Within ML-r2SCAN, Fe6Cu2O (space group Immm) is found to have an estimated energy gap of 0.0 eV. Pm-3m ErMg(110) on P63/mmc YSF(0001) was studied in ML-r2SCAN+rVV10 with HSE06 band edges (remark: this method failed a lab check; 4f levels left out), where its Schottky barrier Φn equals 0.2 eV. O vacancy in Cs3ClO5 (space group Cmcm) was studied in ML-HSE06 (remark: further charges may be stable), where its E(+1/0) - E_VBM equals 1.2 eV. Within ML-r2SCAN, BaAl3B2Te5Se4(10-11) surface (space group R32) (from the bulk band edges) is found to have an ionization potential (IP) of 5.6 eV. NbCr2 on BP(001) was studied in ML-r2SCAN with HSE06 band edges (remark: this method failed a lab check), where its Schottky barrier Φn equals 1.0 eV. Within ML-r2SCAN with hybrid band edges, an a-NbO1.52N0.65 gate dielectric on ML WS2 (remark: a learned potential made the glass; this method failed a lab check) is found to have a conduction band lineup (Nb1O1.52N0.65 measured from WS2) of -0.3 eV. Na2S2O7 (space group P-1) was studied in ML-HSE06 with spin-orbit coupling where it matters, over all directions, where its electron band mass equals 0.6 m₀. Within ML-r2SCAN, Sr2Li5B2Mn (space group P4/mbm) is found to have an intraband plasma frequency of 2.3 eV.